# Machine-learning estimates for possibly hypothetical materials (not first-principles results)

[ML-r2SCAN meta-GGA] amorphous Ca-N (32 at.% N, balance Ca, density 2.582 g/cm³) (remark: a learned potential made the glass): static dielectric constant ε0 = 14.7
[ML-r2SCAN+rVV10 with HSE06 band edges] triclinic AgBiP2S6 [P-1, triclinic], N_S (remark: further charges may be stable): ε(0/−1) − Ev = 0.24 eV
[ML-G0W0 with spin-orbit coupling] tetragonal MgCd7Te16 [P-4, tetragonal]: predicted band gap = 1.55 eV
[ML-r2SCAN+rVV10] trigonal CsCaYBr6 [P-31c, trigonal]: effective mass of holes = 6.2 m_e
[ML-r2SCAN meta-GGA] crystalline AgIr on amorphous ZrO2 with 7 O/nm² between them (remark: a learned potential made the glass): unrelaxed work of separation = 2.30 J/m²
[ML-r2SCAN meta-GGA] tetragonal Zr6Ac2O [I-4m2, tetragonal]: shear modulus = 32.7 GPa
[ML-r2SCAN meta-GGA] orthorhombic Pb5Bi2Te2Se6 [Aem2, orthorhombic]: r2SCAN high-frequency relative permittivity = 19.1
[ML-r2SCAN meta-GGA] hexagonal Cr3Nb2Ge3 [P63/mcm, hexagonal]: formation enthalpy = -0.21 eV/atom
[ML-r2SCAN meta-GGA] BaZnS2 [I-42d]: ε_inf = 5.34
[ML-r2SCAN meta-GGA] hexagonal TiAgAs [P-62m, hexagonal]: shear modulus = 40.3 GPa
[ML-r2SCAN+rVV10 with HSE06 band edges] Nb3Al2C (110) [P4132] on top of AlF3 (10-14) [R-3c], coincidence cell 2 (remark: this method failed a lab check): n-type Schottky barrier height = 3.13 eV
[ML-r2SCAN meta-GGA] Ni-Fe-Al-Zr glass (26 at.% Fe, 11 at.% Al and 9 at.% Zr, balance Ni) (remark: a learned potential made the glass; the modulus is about 15% above a fully relaxed glass's): modulus of elasticity in tension = 126 GPa
[ML-r2SCAN meta-GGA] orthorhombic Th2Cd6CuNi6Pt5 [Immm, orthorhombic]: shear modulus = 46.2 GPa
[ML-r2SCAN meta-GGA] crystalline Hf3NbC4 on amorphous ZrO2 (remark: a learned potential made the glass; this method failed a lab check): effective metal work function = 4.08 eV
[ML-r2SCAN meta-GGA] Ra4PdTaO8 [Cmmm], (110) surface, from the bulk band edges: ionization potential (IP) = 2.46 eV
[ML-r2SCAN+rVV10 with HSE06 band edges] TiAl (101) on antifluorite-type Li2O (111): n-type Schottky barrier height = 4.85 eV
[ML-HSE06 hybrid DFT] tetragonal Sr2Cr2O5N [P4/mmm, tetragonal]: predicted band gap = 0.00 eV
[ML-r2SCAN meta-GGA] monoclinic Cs2Cd2InAlS6 [C2, monoclinic]: directionally averaged lattice thermal conductivity κl at room temperature for a monoisotopic composition (Peierls–Boltzmann equation, r2SCAN) = 0.50 W/m-K
[ML-r2SCAN+rVV10] amorphous Si0.308B0.442N0.25:H (48 at.% H, density 2.153 g/cm³) (remark: a learned potential made the glass): modulus of elasticity in tension = 133 GPa
[ML-r2SCAN meta-GGA] tetragonal PbHf15O32 [P-4m2, tetragonal], V_O[0], O-rich conditions: ΔEf = 1.90 eV
[ML-r2SCAN with HSE06 band edges] LuB2/Ga2AsP (001) Schottky contact (remark: this method failed a lab check): n-type Schottky barrier height = 0.78 eV
[ML-r2SCAN with HSE06 band edges] Ti3Cu4 on c-BN(001) (remark: this method failed a lab check): n-type Schottky barrier height = 3.10 eV
[ML-r2SCAN meta-GGA] tetragonal YRu2Ag4 [I4/mmm, tetragonal]: predicted band gap = 0.00 eV
[ML-HSE06 + SOC] InGaAs (In fraction 0.25)/AlAs heterojunction grown on InP0.6875Sb0.3125(001) (remark: this method failed a lab check): conduction band offset (second layer relative to the first layer) = 0.66 eV